Surrogate-model predictions

compound	functional	remark	result
Ba3SnO(100) covered by Bi3Se4(0001)	estimated r2SCAN+rVV10	-	work of interfacial separation 1.88 J m-2
Ti5Al2C3(0001) covered by WTe2(001)	estimated r2SCAN+rVV10	-	work of interfacial separation 2.1 J m-2
BeTe(110) covered by ZnAl2O4(110)	estimated r2SCAN+rVV10	-	work of interfacial separation 1.55 J m-2
AlAsO4(01-12) covered by A15 W(110)	estimated r2SCAN+rVV10	this method failed a lab check: work of separation	work of interfacial separation 3.11 J m-2
CdP2(100) covered by In(110)	estimated r2SCAN+rVV10	this method failed a lab check: work of separation	work of interfacial separation 0.8 J m-2
AlN(10-10) covered by NdSe(100)	estimated r2SCAN+rVV10	this method failed a lab check: work of separation	work of interfacial separation 1.34 J m-2
P213 CoSi(100) on Pmmn Cu3Ge(001)	estimated r2SCAN+rVV10	-	work of interfacial separation 2.59 J m-2
TiC(100) covered by Pt2Ge(10-10)	estimated r2SCAN+rVV10	-	work of interfacial separation 3.05 J m-2
In(101) covered by PdAs2(100)	estimated r2SCAN+rVV10	-	work of interfacial separation 1.37 J m-2
La2SiO5(100) covered by Ra(100)	estimated r2SCAN+rVV10	this method failed a lab check: work of separation	work of interfacial separation 0.73 J m-2
interface between Sc(0001) and LiAlO2(100) (γ-LiAlO2 structure)	estimated r2SCAN+rVV10	this method failed a lab check: a work of adhesion's change between two substrates	work of separation (WoS) 1.04 J m-2
I4/mmm Tb2O2Te(103) on C2 BaTi2O5(10-1)	estimated r2SCAN+rVV10	-	work of interfacial separation 1.57 J m-2
Fm-3m Al(100) on I4/mmm ZrH2(101)	estimated r2SCAN+rVV10	-	work of interfacial separation 2.12 J m-2
hexagonal C(0001) covered by V3Sb(110)	estimated r2SCAN+rVV10	-	work of interfacial separation 1.75 J m-2
ZrGe2(001) covered by V2AlC(0001)	estimated r2SCAN+rVV10	-	work of interfacial separation 3.96 J m-2
SrZrN2(10-14) covered by PtSn2(111)	estimated r2SCAN+rVV10	this method failed a lab check: work of separation	work of interfacial separation 0.91 J m-2
TaN(10-10) [P-62m] covered by TiSi(210)	estimated r2SCAN+rVV10	-	work of interfacial separation 3.58 J m-2
interface between Ni(111) and Si-ended V3Si(111) (A15 structure)	estimated r2SCAN+rVV10	this method has passed no lab check, and failed one on pairs that react	work of separation (WoS) 4.38 J m-2
TaRu(111) covered by In(001)	estimated r2SCAN+rVV10	-	work of interfacial separation 3.28 J m-2
Ti3Al(10-10) covered by Cu(110)	estimated r2SCAN+rVV10	-	work of interfacial separation 3.42 J m-2
Pt2Ge3(100) covered by ThP(100)	estimated r2SCAN+rVV10	-	work of interfacial separation 2.13 J m-2
Fm-3m Ag(111) on P63mc CdS(0001)B	estimated r2SCAN+rVV10	this method failed a lab check: work of separation	work of interfacial separation 1.09 J m-2
cubic CuI(110) covered by ZnSnAs2(101)	estimated r2SCAN+rVV10	-	work of interfacial separation 0.46 J m-2
Pmmn Ag3Sn(100) on C2/m CuAl(001)	estimated r2SCAN+rVV10	-	work of interfacial separation 2.04 J m-2